Machine-learning estimates, not calculations

| Compound | Theory | Remark | W_sep [J/m^2] |
|---|---|---|---|
| interface between CoAl (110) and tetragonal zirconia-type ZrO₂ (101) | surrogate r2SCAN+rVV10 | this method failed a lab check: a work of adhesion's change between two substrates | 1.3 |
| cubic YIr₂ (100)/body-centered cubic K (111) | surrogate r2SCAN+rVV10 | - | 1.43 |
| cubic LuPd (100)/cubic Pd₃Sn (110) | surrogate r2SCAN+rVV10 | - | 4.22 |
| hexagonal YCu₅ (101̄0)/rhombohedral CdCN₂ (112̄0) | surrogate r2SCAN+rVV10 | this method failed a lab check: work of separation | 1.83 |